Estimated by a model fitted to DFT

pyrochlore Bi2Ru2O7(100) with a tetragonal Fe2B(211) overlayer by estimated r2SCAN+rVV10 → work of separation W_sep 1.58 J m-2
Ti(0001)/Y2SiO5(−111) interface by estimated r2SCAN+rVV10 (remark: this method failed a lab check: a work of adhesion's change between two substrates) → work of separation W_sep 1.98 J m-2
Im-3m V(110) on F-43m GaAs(100) by estimated r2SCAN+rVV10 (remark: this method failed a lab check: work of separation) → work of separation W_sep 3.32 J m-2
Cmcm YGe(001) on Fm-3m MgO(100) by estimated r2SCAN+rVV10 (remark: this method failed a lab check: work of separation) → work of separation W_sep 0.63 J m-2
tetragonal Zr2Ni(110) with a fluorite-type PtIn2(111) overlayer by estimated r2SCAN+rVV10 → work of separation W_sep 2.76 J m-2
orthorhombic FeP2(001) with a body-centered cubic Nb(110) overlayer by estimated r2SCAN+rVV10 (remark: this method failed a lab check: work of separation) → work of separation W_sep 4.23 J m-2
A15 W(100) with a cubic ZrIr3(100) overlayer by estimated r2SCAN+rVV10 → work of separation W_sep 6.2 J m-2
face-centered cubic Pd(111) with a C49 ZrSi2(001) overlayer by estimated r2SCAN+rVV10 → work of separation W_sep 4.25 J m-2